Approximate values from a learned model for real and hypothetical materials (not calculations):

With ML-r²SCAN+rVV10, we obtain for SrMgCdP$_2$ [P2$_1$/m, #11] (temperature: 300 K) a phonon thermal conductivity of the isotopically pure crystal of 3.0 W/(m K).
Calculations on the (210) Mg$_3$Mo$_2$O$_9$ surface [Pnma, #62] with ML-r2SCAN yield a surface energy γ of 0.6 J/m^2.
With ML-G0W0 with spin-orbit coupling, we obtain for Cd$_2$Zn$_2$SSe$_3$ [C2, #5] an estimated energy gap of 2.2 eV.
Calculations on the (210) RbCrP$_2$O$_7$ surface [P2/c, #13] with ML-r²SCAN+U yield a surface energy γ of 0.8 J/m^2.
Calculations on Ti$_2$AlNiIrPt$_8$ [Pm, #6] with ML-r2SCAN yield a bulk modulus B of 249 GPa.
Calculations on amorphous Si$_{0.45}$Ca$_{0.28}$B$_{0.15}$Al$_{0.12}$O$_x$N$_y$ (N/(N+O) = 0.46) with ML-r²SCAN+rVV10 (remark: a learned potential made the glass) yield a ΔE$_f$ of -2.2 eV per atom.
With ML-r2SCAN, we obtain for ScPd$_7$Ge$_2$ [I4/mmm, #139] an estimated energy gap of 0.0 eV.
Calculations on hexagonal BeO (10$\bar{1}$0) on tetragonal CuGaS$_2$ (101) with ML-r²SCAN+rVV10 with HSE06 band edges yield a ΔE$_v$ (film relative to the substrate) of -3.2 eV.
With ML-r2SCAN, we obtain for perovskite gadolinium orthogallate (temperature: 300 K) a phonon thermal conductivity of the isotopically pure crystal of 7 W/(m K).
Calculations on the (10$\bar{1}$2) Ba$_2$MgO$_3$ surface [P$\bar{3}$m1, #164] (from the bulk band edges) with ML-r2SCAN yield a valence band maximum below the vacuum level of 3.3 eV.
Calculations on the (11$\bar{2}$0) LuCuO$_2$ surface [P6$_3$/mmc, #194] with ML-r2SCAN yield a surface energy γ of 1.1 J/m^2.
Calculations on Cs$_2$Na$_2$NbOsO$_8$ [P2$_1$/m, #11] with ML-r2SCAN yield an average electron effective mass of 9 m_0.